The following values are all machine-learning estimates of the named functional's results, rather than calculations or measurements. Some random noise has been added.

What does ML-predicted DFT-HSE06 give for the binding energy (positive if they attract) (between neutral defects) of the Co_Si–Fe_i center in diamond cubic silicon (Fd-3m, #227)? about 2.1 eV.
Based on ML-predicted DFT-HSE06, the complex binding energy (positive = bound) for neutral defects for a vacancy of Si next to Na on Si's site in diamond cubic Si (Fd-3m) is estimated at 3.1 eV.
The ML-predicted DFT-HSE06 number for the E_bind for neutral pair from neutral constituents (isolated defects minus complex) of a ruthenium–sulfur defect pair (Ru(Si)–S(i)) in silicon-I is 1.5 eV.
In this work, the overall binding energy for the N4V cluster in α-Ge (remark: all defects neutral) at the ML-predicted DFT-HSE06 level is 7.1 eV.
Method: ML-predicted DFT-HSE06; property: stepwise interstitial binding energy; structure: a single vanadium interstitial bound to a cluster of three C substituted next to a vacancy in diamond cubic silicon (Fd3̄m) (remark: all defects neutral); value: about 3.63 eV.
Evaluating the pair binding energy (neutral pair from neutral constituents, positive = bound) for interstitial Au next to interstitial S in diamond-cubic Ge (Fd-3m) with ML-predicted DFT-HSE06 gives 1.25 eV.
Note that the ML-predicted DFT-HSE06 binding energy E_b (energy cost of separating the pair) for neutral pair from neutral constituents for Ni on Si's site next to interstitial Zr in diamond cubic Si (Fd-3m) is 2.3 eV.
Using ML-predicted DFT-HSE06, we find that the binding energy (positive if they attract) (between neutral defects) for the (Ru$_\text{i}$ + N$_\text{i}$) complex in Si-I is 1.6 eV.
With ML-predicted DFT-HSE06, the interstitial binding energy (relative to the existing neutral cluster and a distant neutral interstitial, positive if bound) for a vacancy decorated with one Al on adjacent substitutional sites in diamond-cubic germanium (Fd-3m) after capturing a single Mo interstitial is 2.45 eV.
ML-predicted DFT-HSE06 interstitial detachment energy (cost of moving the added interstitial far from the cluster, all species neutral) for Si containing the Ta interstitial attached to a cluster of one Bi substituted next to a vacancy: about 3.3 eV.
For a pair made of interstitial Pd and a substitutional W atom (Pd_{i}–W_{Ge}) in Ge, ML-predicted DFT-HSE06 gives the binding energy Eb (isolated defects minus complex) for neutral pair from neutral constituents as 1.1 eV.
[ML-predicted DFT-HSE06] The association energy (positive if bound) for neutral pair from neutral constituents for manganese on the germanium site paired with yttrium on the silicon site in zinc-blende SiGe (atomically ordered alloy) is about 2.13 eV.
With ML-predicted DFT-HSE06, the binding energy for neutral defects (positive = bound) for a pair made of germanium-site hydrogen and an interstitial tungsten atom in zincblende Si0.5Ge0.5 (an ordered alloy) is 1.53 eV.
